Predictions of a model fitted to DFT for known or invented materials.

## orthorhombic Cu2 O4 Sn1 in No. 61
ML-r²SCAN results
modulus of rigidity (G): 62 GPa

## tetragonal Br2 Ca1 F8 in No. 124
ML-r²SCAN results
modulus of rigidity (G): 13.8 GPa